RuGa on GaN(000-1) was studied in ML-r2SCAN meta-GGA, where its interfacial energy per unit area (γ_int) equals 1.79 J/m². GaP(001) with a PdTe2 overlayer was studied in ML-r2SCAN meta-GGA, where its interfacial energy per unit area (γ_int) equals 0.69 J/m². Within ML-r2SCAN meta-GGA, 6H-SiC(0001) with a BeAu overlayer is found to have an interfacial energy per unit area (γ_int) of 1.53 J/m². Within ML-r2SCAN meta-GGA, 4H-SiC(000-1) with a MoNi4 overlayer is found to have an interfacial energy per unit area (γ_int) of 1.22 J/m². In2AsP(110) with an AuIn2 overlayer was studied in ML-r2SCAN meta-GGA, where its interfacial energy per unit area (γ_int) equals 0.69 J/m². Within ML-r2SCAN meta-GGA, Ge(111) with a ScNi2Ga overlayer is found to have an interfacial energy per unit area (γ_int) of -0.05 J/m². O-terminated diamond(110) with a LaS overlayer was studied in ML-r2SCAN meta-GGA, where its interfacial energy per unit area (γ_int) equals -2.27 J/m². Within ML-r2SCAN meta-GGA, ScNi2Ga on InGaAs2(001) is found to have an interfacial energy per unit area (γ_int) of 0.08 J/m².